Estimates, from a fitted model

Table. ML-estimated Debye characteristic temperature [K].
BaLi | 139
HfCu2Sn | 260
EuCd | 169
CeHo3O6 | 382
SrCuGe | 264
Pd2.92Er0.08Ge2S2 (R-3m) | 241
SmTlC | 208
PtPb2 | 149
Zn3SiS2 | 339
TiIr2B2 | 335
Y0.87Er0.13Fe2 | 330
YPPt3 | 228
RuIn2.98Cd0.02 | 268
Sb0.08CdPd1.25Te0.92 | 175
Na2CeIn2As2P2 | 227
BaMnSi3 | 357
K3Ga3Sb2 | 201
NaCo3Ir4O12 | 413
ZnTe1.47Se0.53 | 213
TiTaNb2 | 239
Zr2Ni0.76Fe0.24 | 225
Al2Fe | 596
Ba3FeSn2S6 | 231
Gd2Ir | 171